Machine-learning estimates, not calculations

At the ML-predicted r2SCAN+rVV10 level, RuAl2(111) covered by CoGe2(111) (remark: this method failed a lab check: work of separation) shows a work per unit area to separate the interface into two free surfaces of 2.56 J/m2.
At the ML-predicted r2SCAN+rVV10 level, MgO(100) covered by SrMg(110) (remark: this method failed a lab check: work of separation) shows a work per unit area to separate the interface into two free surfaces of 0.44 J/m2.
At the ML-predicted r2SCAN+rVV10 level, Pnma PdSi(011) on Cmcm YSi(010) shows a work per unit area to separate the interface into two free surfaces of 2.28 J/m2.
At the ML-predicted r2SCAN+rVV10 level, MgBe2N2(0001) covered by AlTi4N3(0001) (remark: this method failed a lab check: work of separation) shows a work per unit area to separate the interface into two free surfaces of 3.61 J/m2.
At the ML-predicted r2SCAN+rVV10 level, NiAs(10-11) covered by NbAs(001) shows a work per unit area to separate the interface into two free surfaces of 3.81 J/m2.
According to ML-predicted r2SCAN+rVV10, TiRe(111) covered by CoGa3(111) has a work per unit area to separate the interface into two free surfaces of 4.41 J/m2.
According to ML-predicted r2SCAN+rVV10, P4/mmm MnPd(101) on P4/mmm BaNb4O6(100) has a work per unit area to separate the interface into two free surfaces of 2.43 J/m2.
According to ML-predicted r2SCAN+rVV10, P63/mmc Cd(10-11) on P21/c Co2Al9(001) has a work per unit area to separate the interface into two free surfaces of 1.91 J/m2.
At the ML-predicted r2SCAN+rVV10 level, Ta2O5(100) covered by Ag2F(10-10) (remark: this method failed a lab check: work of separation) shows a work per unit area to separate the interface into two free surfaces of 1.24 J/m2.
According to ML-predicted r2SCAN+rVV10, fcc Co(100) covered by HfSiS(001) has a work per unit area to separate the interface into two free surfaces of 2.23 J/m2.
At the ML-predicted r2SCAN+rVV10 level, trigonal La2O3(0001) covered by LuTaO4(010) shows a work per unit area to separate the interface into two free surfaces of 1.32 J/m2.
At the ML-predicted r2SCAN+rVV10 level, I4/mmm Pt2Si(100) on Pm-3m YZn(110) shows a work per unit area to separate the interface into two free surfaces of 3.32 J/m2.